Machine-learning estimates for materials that may not exist:

When rhombohedral Sr3GaScO6 (space group No. 167) is calculated with ML-DFT (r2SCAN), the hole Fröhlich coupling constant is 4.9.